Estimates from a network trained on simulations for real and hypothetical materials (not simulated directly)

When CdMgS2 in Pmn2_1, #31 is calculated with ML-r2SCAN+rVV10 and r2SCAN, the largest longitudinal d is 8.4 pC/N.